These calculated values have been blurred a little, so none is exact

Formula & Space group & Case & Method & Remark & Result \\
\hline
alpha-Al2O3 & - & complex of Al-site C and O-site F & approximate HSE06 & C_Al–F_O can rearrange into a lower defect & charge-state transition level (3+/2+) referenced to the VBM 0.41 eV \\
alpha-quartz SiO2 & - & O-site F & approximate HSE06 & - & charge-state transition level (+/-) referenced to the VBM 5.07 eV \\
baddeleyite-type HfO2 & - & complex of O-site C and a F interstitial & approximate HSE06 & C_O–F_i(+3) can rearrange into a lower defect; C_O–F_i(+1) can rearrange into a lower defect; C_O–F_i can rearrange into a lower defect & charge-state transition level (3+/+) referenced to the VBM 2.59 eV \\
4H-SiC & P6_3mc, no. 186 & complex of a C interstitial and a F interstitial & approximate HSE06 & the host may rearrange around C_i–F_i(0) & charge-state transition level (0/-) referenced to the VBM 2.74 eV \\
beta-Si3N4 & - & complex of Si-site Ge and a H interstitial & approximate HSE06 & - & charge-state transition level (+/-) referenced to the VBM 3.35 eV \\
diamond cubic Si & - & complex of Te on a lattice site and Te on a lattice site & approximate HSE06 & - & charge-state transition level (+/0) referenced to the VBM 1.29 eV \\
m-ZrO2 & - & complex of Zr-site Nb and a missing Zr atom & approximate HSE06 & - & charge-state transition level (3-/4-) referenced to the VBM 4.51 eV \\
wurtzite AlN & P6_3mc, no. 186 & complex of Al-site Hf and a missing N atom & approximate HSE06 & Hf_Al–v_N(+4) may not be converged; at or just beyond a band edge in HSE06 & charge-state transition level (4+/3+) referenced to the VBM 0.2 eV \\